A fitted model's guesses for materials that may not exist (not simulated directly).

tetragonal NaCd2GaTe4 (No. 121) | ML-r²SCAN | mean lattice thermal conductivity with one isotope of each element at 300 K by the Boltzmann equation in r2SCAN 1.49 W/(m K)
orthorhombic CaAsTe (No. 62), evaluated at temperature T = 300 K | ML-r2SCAN+rVV10 | isotopically pure lattice thermal conductivity 2.13 W/(m K)
orthorhombic InAl(BO3)2 (No. 57), evaluated at temperature T = 300 K | ML-r²SCAN | isotopically pure lattice thermal conductivity 12.6 W/(m K)
orthorhombic SrZr2O5 (No. 65), evaluated at temperature T = 300 K | ML-r²SCAN | isotopically pure lattice thermal conductivity 3.08 W/(m K)
orthorhombic Cs6ZnCdTe8 (No. 20) | ML-r2SCAN+rVV10 | mean lattice thermal conductivity with one isotope of each element at 300 K by the Boltzmann equation in r2SCAN 0.290 W/(m K)
monoclinic copper molybdate (No. 14), evaluated at temperature T = 300 K | ML-r2SCAN+U | isotopically pure lattice thermal conductivity 2.34 W/(m K)
monoclinic NaTlSi2S5 (No. 15), evaluated at temperature T = 300 K | ML-r2SCAN+rVV10 | isotopically pure lattice thermal conductivity 0.60 W/(m K)
SnGeSiO6 (P312), at 300 K | ML-r²SCAN | isotopically pure lattice thermal conductivity 26.9 W/(m K)
Sb2As2S3O3 (P21/c), temperature: 300 | ML-r2SCAN+rVV10 | mean lattice thermal conductivity with one isotope of each element at 300 K by the Boltzmann equation in r2SCAN 1.11 W/(m K)
Li4ZrO4 (Cmcm), temperature: 300 | ML-r²SCAN | mean lattice thermal conductivity with one isotope of each element at 300 K by the Boltzmann equation in r2SCAN 6.5 W/(m K)
cubic SnBiF7 (No. 205), evaluated at temperature T = 300 K | ML-r²SCAN | isotopically pure lattice thermal conductivity 1.11 W/(m K)
orthorhombic dicalcium silicide (No. 62), evaluated at temperature T = 300 K | ML-r²SCAN | isotopically pure lattice thermal conductivity 2.37 W/(m K)
rhombohedral Sc6SeO12 (No. 148) | ML-r²SCAN | mean lattice thermal conductivity with one isotope of each element at 300 K by the Boltzmann equation in r2SCAN 7.1 W/(m K)
Si3O4 (P42/mbc), temperature: 300 | ML-r²SCAN | mean lattice thermal conductivity with one isotope of each element at 300 K by the Boltzmann equation in r2SCAN 26.9 W/(m K)
monoclinic Bi2ZnO6 (No. 5) | ML-r²SCAN | mean lattice thermal conductivity with one isotope of each element at 300 K by the Boltzmann equation in r2SCAN 3.8 W/(m K)
tetragonal AgZn2BTe4 (No. 121) | ML-r2SCAN+rVV10 | mean lattice thermal conductivity with one isotope of each element at 300 K by the Boltzmann equation in r2SCAN 4.0 W/(m K)
tetragonal CuMn2Te2 (No. 99), evaluated at temperature T = 300 K | ML-r²SCAN | isotopically pure lattice thermal conductivity 1.93 W/(m K)
Na2SrSnS4 (R3c), at 300 K | ML-r²SCAN | isotopically pure lattice thermal conductivity 0.78 W/(m K)
trigonal SrZnAsO (No. 164), evaluated at temperature T = 300 K | ML-r²SCAN | isotopically pure lattice thermal conductivity 8.1 W/(m K)
BiAlGeO5 (Pbam), at 300 K | ML-r²SCAN | isotopically pure lattice thermal conductivity 6.6 W/(m K)
monoclinic Sn3VMo3SbO16 (No. 11), evaluated at temperature T = 300 K | ML-r2SCAN+U | isotopically pure lattice thermal conductivity 1.00 W/(m K)
monoclinic La10MnAl2Se16S (No. 14), evaluated at temperature T = 300 K | ML-r2SCAN+rVV10 | isotopically pure lattice thermal conductivity 0.78 W/(m K)
monoclinic Sr2Ca2ZrN4 (No. 10), evaluated at temperature T = 300 K | ML-r²SCAN | isotopically pure lattice thermal conductivity 3.8 W/(m K)
cubic Ni2SrTeO6 (No. 225), evaluated at temperature T = 300 K | ML-r²SCAN | isotopically pure lattice thermal conductivity 5.1 W/(m K)
BaSr3Al2SiP6 (C2) | ML-r2SCAN+rVV10 | mean lattice thermal conductivity with one isotope of each element at 300 K by the Boltzmann equation in r2SCAN 2.12 W/(m K)
orthorhombic BaZnCl4 (No. 52), evaluated at temperature T = 300 K | ML-r2SCAN+rVV10 | isotopically pure lattice thermal conductivity 0.66 W/(m K)
MgTiF6 (R-3), at 300 K | ML-r2SCAN+U | isotopically pure lattice thermal conductivity 4.6 W/(m K)
monoclinic CsAlSeS (No. 15) | ML-r2SCAN+rVV10 | mean lattice thermal conductivity with one isotope of each element at 300 K by the Boltzmann equation in r2SCAN 1.19 W/(m K)
Ba2CaUS6 (P21/c) | ML-r²SCAN | mean lattice thermal conductivity with one isotope of each element at 300 K by the Boltzmann equation in r2SCAN 1.08 W/(m K)
cubic C20H24N2 (No. 216), temperature: 300 | ML-r²SCAN | mean lattice thermal conductivity with one isotope of each element at 300 K by the Boltzmann equation in r2SCAN 1.76 W/(m K)
monoclinic Sr8Ta3Fe3CuO21 (No. 14), evaluated at temperature T = 300 K | ML-r2SCAN+U | isotopically pure lattice thermal conductivity 2.32 W/(m K)
tetragonal YIn4AgSn2Te10 (No. 109), evaluated at temperature T = 300 K | ML-r2SCAN+rVV10 | isotopically pure lattice thermal conductivity 0.43 W/(m K)